Machine-learning estimates, not calculations

- tetragonal SrTiO3, Mg on Sr's site next to interstitial Be: ML-HSE06 binding energy (attraction positive) for Mg_Sr(0) + Be_i(+2) → Mg_Sr–Be_i(+2) 0.35 eV
- BN [F-43m], Mg_B substitutional defect and Na on the B sublattice side by side: ML-predicted HSE06 binding energy with pair and constituents neutral 1.82 eV
- B1 MgO, Be_i interstitial beside Lu replacing a Mg atom: ML-estimated HSE06 defect-pair binding energy for Lu_Mg(+1) + Be_i(+2) → Lu_Mg–Be_i(+3) -0.98 eV
- 4H-SiC, nearest-neighbor pair of a Si vacancy and substitutional Pt on the C sublattice: estimated HSE06 defect-pair binding energy for Pt_C(-1) + v_Si(-1) → Pt_C–v_Si(-2) 5.24 eV